Within ML-r2SCAN, YbP<sub>5</sub>O<sub>14</sub> (C2/c, #15) is found to have a hole effective mass m<sub>h</sub>* of 21.6 m_0. Sr<sub>8</sub>GaSi<sub>3</sub>Pd<sub>8</sub> (P4/mmm, #123) was studied in ML-r2SCAN, where its predicted band-gap energy equals 0.00 eV. A neutral S vacancy in MgPdTi6S12 (P-3m1) (S-rich) was studied in ML-r2SCAN, where its E<sub>form</sub> equals 2.32 eV. a Rb<sub>2</sub>CaO<sub>2</sub>(01-1) slab (P-1, #2) (from the bulk band edges) was studied in ML-r2SCAN, where its VBM depth below vacuum equals 2.35 eV. Within ML-r2SCAN, a Lu<sub>5</sub>GaFe<sub>6</sub>SbTe<sub>7</sub>(001) slab (Pmmm, #47) is found to have a work function of 4.18 eV. a stack with a mixed oxide of lutetium (75%) and actinium (25%) between amorphous SiO<sub>2</sub> and amorphous HfO<sub>2</sub> was studied in ML-r2SCAN (remark: a learned potential made the glass; this method failed a lab check; the HfO2 is largely crystalline), where its ΔVt equals -0.334 V. Within ML-r2SCAN, Er2ScZn2Ga3 (Cmcm) is found to have a ρ(300 K) of 42.0 μΩ-cm. AgBi<sub>2</sub>PS<sub>3</sub>O<sub>9</sub> (P-1, #2) was studied in ML-r2SCAN+rVV10, where its average electron effective mass equals 1.38 m_0. the interface between Si<sub>0.7</sub>Ta<sub>0.3</sub>O<sub>2.15</sub> and 4H-SiC was studied in ML-r2SCAN with hybrid band edges (remark: a learned potential made the glass; this method failed a lab check), where its electron barrier height equals 1.53 eV. Fr<sub>2</sub>SrF<sub>4</sub> (Pbam, #55) was studied in ML-r2SCAN+rVV10, where its formation enthalpy equals -3.41 eV per atom. the ML TiS<sub>3</sub>/Re (0001) interface was studied in ML-r2SCAN+rVV10 with HSE06 band edges (remark: this method failed a lab check), where its Schottky barrier to the conduction band equals 0.02 eV. Within ML-r2SCAN+rVV10, amorphous B–Hf–Al–O (26.2 at.% B, 9.9 at.% Hf, 1.9 at.% Al and 62 at.% O) (remark: a learned potential made the glass) is found to have a mass density of 4.23 g cm⁻³. Within ML-r2SCAN+D4, a Nb<sub>2</sub>Ir<sub>2</sub>SnGe(100) slab (C2, #5) is found to have a surface energy γ of 2.45 J m-2. The (031) surface of FeBi2 (Pnnm) was studied in ML-r2SCAN, where its work function equals 4.19 eV. amorphous W28B54Co18 was studied in ML-r2SCAN (remark: a learned potential made the glass), where its mass density equals 11.64 g cm⁻³. Within ML-r2SCAN, a Ca<sub>2</sub>Nb<sub>4</sub>CrGe<sub>2</sub>Ru(10-1) slab (P1, #1) is found to have a work function of 3.16 eV. Within ML-r2SCAN, HoMnO (Pnma, #62) (remark: 4f levels left out) is found to have a predicted band-gap energy of 0.00 eV. a KCdScBr<sub>6</sub>(10-10) slab (P-31c, #163) (from the bulk band edges) was studied in ML-HSE06, where its VBM depth below vacuum equals 7.65 eV. Te3S2 (Cc) was studied in ML-HSE06, where its high-frequency relative permittivity equals 11.2. Within ML-r2SCAN, a LaCuAl(10-12) slab (P6<sub>3</sub>/mmc, #194) is found to have a work function of 3.17 eV. Mg on Ga's site in CaGa2Se4 (Fddd) (in the growth that favours it most) was studied in ML-r2SCAN with HSE06 band edges (remark: further charges may be stable), where its defect formation enthalpy with the Fermi energy at midgap equals 0.17 eV. a LaPt<sub>2</sub> contact to GaP (001) was studied in ML-r2SCAN, where its interfacial energy σ equals 0.24 J m-2. Y(OH)2Cl (P21/m) was studied in ML-r2SCAN+rVV10, where its predicted band-gap energy equals 5.19 eV. a CoZnGe(101) slab (P4/nmm, #129) was studied in ML-r2SCAN, where its surface energy γ equals 1.26 J m-2. Within ML-r2SCAN, Y<sub>3</sub>Rh<sub>2</sub>Si<sub>4</sub> (C2/m, #12) is found to have an ω<sub>p</sub> of 3.09 eV. Within ML-r2SCAN, a pair of Mg_Al and Al_Mg antisite defects in MgAl (Cmcm, #63) (charge: 0) is found to have a site-exchange energy for two neighboring atoms of 0.49 eV. Within ML-GW (G₀W₀@r2SCAN), RbCaPS<sub>4</sub> (P2<sub>1</sub>/m, #11) is found to have a predicted band-gap energy of 4.76 eV. Within ML-r2SCAN, a pair of Mg_N and N_Mg antisite defects in Mg(NO<sub>3</sub>)<sub>2</sub> (magnesium nitrate) (P-3m1, #164) (charge: 0) is found to have a site-exchange energy for two neighboring atoms of 4.90 eV. Within ML-r2SCAN, the (100) surface of Rh6Ir2Pt (C2/m) is found to have a work function of 5.03 eV. Er3Si5 on AlGaN2(0001) was studied in ML-r2SCAN with HSE06 band edges (remark: this method failed a lab check; 4f levels left out), where its Schottky barrier to the conduction band equals 1.46 eV. Within ML-r2SCAN+rVV10, CuAuAl<sub>2</sub>Te<sub>4</sub> (I-4, #82) (at 300 K) is found to have a κ<sub>lat</sub> without phonon-isotope scattering of 1.19 W m-1 K-1. Tl<sub>2</sub>Pb<sub>2</sub>ZrO<sub>5</sub> (C2/m, #12) was studied in ML-r2SCANh (remark: without LO-TO splitting), where its maximum zone-center phonon frequency (no LO-TO splitting) equals 596 cm⁻¹.